Surrogate-model predictions

formula & functional & remark & interfacial work of separation [J m⁻²] \\
\hline
Fm-3m Ca(111) on P213 RuSi(100) & estimated r2SCAN+rVV10 & this method failed a lab check: work of separation & 2.68 \\
RuAl (110)/In$_2$O$_3$ (11$\bar{2}$0) (corundum type) & estimated r2SCAN+rVV10 & this method failed a lab check: a work of adhesion's change between two substrates & 2.51 \\
CsCl-type HoHg (110) with a cubic Nb$_3$Pt (110) overlayer & estimated r2SCAN+rVV10 & - & 3.33 \\
fcc Pb (111) with a C15 NdMg$_2$ (110) overlayer & estimated r2SCAN+rVV10 & - & 1.53 \\